Estimates from a network trained on simulations for real and hypothetical materials (not simulated directly)

YFe11B [P4/nmm], (111) surface by ML-r2SCAN → work function 3.90 eV